ZnGeAs2 [I-42d], As on Zn's site / ML-HSE06 (remark: further charges may be stable) / transition level above valence band (+1/0) 0.9 eV
Tl(0001) on CaF2(110) (fluorite structure) / ML-r²SCAN+rVV10 with HSE06 band edges / electron barrier 3.9 eV
Sc2Sn2O7 [Fd-3m] / ML-r2SCAN / mean linear thermal expansion at 300 K 11 ppm/K
Ca2Bi10P4W2O33 [No. 2] / ML-r²SCAN+rVV10 / electron effective mass 1.8 m_e